This document contains no calculations or measurements, only machine-learned estimates of what each named method would give. Some random noise has been added.

Within ML-estimated DFT (r2SCAN), the segregation energy (negative when the best interface site is more stable than a site inside the semiconductor) for an extra S atom between lattice sites at the buried interface of PtGe2-covered Ge(111) (remark: an idealized interface) comes to about -1.9 eV.
[ML-estimated DFT (r2SCAN)] The bulk-to-interface segregation energy for the Ge-on-Si substitution sitting between the Zr0.9Al0.1O1.95 film and the Si(100) surface (remark: an idealized interface; a learned potential made the glass) is about -0.1 eV.
The value we adopt for the ML-estimated DFT (r2SCAN) segregation energy (final minus initial energy as the dopant leaves the semiconductor interior for the best interface site) of the Yb/SiGe(110) interface with interstitial Hf (remark: an idealized interface) is -2.0 eV.
The table lists the ML-estimated DFT (r2SCAN) interfacial dopant segregation energy for a substitutional Bi atom in the interfacial region of HfC (rock salt)/Ge(111) (remark: an idealized interface) as about -1.9 eV.
Density functional theory with ML-estimated DFT (r2SCAN) puts the interface segregation energy for interstitial Nb placed at the Co-on-SiGe(110) interface (remark: an idealized interface) at about -1.9 eV.
The ML-estimated DFT (r2SCAN) value of the segregation energy (minimum dopant energy over interface sites minus its energy within the semiconductor) for the F_i defect at the buried interface of La3In-covered Si(100) (remark: an idealized interface) is -4.1 eV.
Density functional theory with ML-estimated DFT (r2SCAN) puts the energy of segregation (dopant at the optimal interface site minus dopant in the semiconductor) for one P atom in place of a host Ge atom placed at the Hf5Si3-on-Ge(110) interface (remark: an idealized interface) at about -2.1 eV.
In this work, the segregation energy (energy change on moving the dopant from inside the semiconductor to its most stable interface site) for the Zr interstitial at the plane of contact between CuZn and Si(111) (remark: an idealized interface) at the ML-estimated DFT (r2SCAN) level is -1.4 eV.
Using ML-estimated DFT (r2SCAN), we find that the interface segregation energy for a single Se atom replacing Ge at the interface that Ge(111) forms with MoSi2 (remark: an idealized interface) is -1.9 eV.
Applied to the Zn_i defect at the buried interface of ScRu-covered Ge(100) (remark: an idealized interface), ML-estimated DFT (r2SCAN) gives the dopant segregation energy (positive if the dopant prefers the semiconductor interior to every interface site) as about -2.4 eV.
The ML-estimated DFT (r2SCAN) prediction for the segregation energy per dopant atom of an interstitial Li atom at the plane of contact between Gd3Si5 (AlB2 type with ordered vacancies) and Si(110) (remark: an idealized interface) is -0.6 eV.
For an extra N atom between lattice sites where Mo3Si (A15) meets Si(110) (remark: an idealized interface), ML-estimated DFT (r2SCAN) gives the interface segregation energy as about -1.4 eV.
ML-estimated DFT (r2SCAN) interfacial segregation energy for a single Sn atom replacing Si located at the Si(100)/Ba0.8La0.2O1.1 boundary (remark: an idealized interface; a learned potential made the glass): -0.65 eV.
Next is the ScPd3 (relaxed from COD 1523568)/Si(100) interface with an interstitial Ru atom (remark: an idealized interface), where ML-estimated DFT (r2SCAN) puts the best-site segregation energy at about -2.3 eV.
With ML-estimated DFT (r2SCAN), the energy of segregation (dopant at the optimal interface site minus dopant in the semiconductor) for one Li atom in an interstitial position at the interface between Cr3Si and Si(110) (remark: an idealized interface) is -0.4 eV.
The ML-estimated DFT (r2SCAN) number for the energy of segregation (dopant at the optimal interface site minus dopant in the semiconductor) of a single Hf interstitial at the junction of Y3Ge5 and Si(111) (remark: an idealized interface) is -0.6 eV.
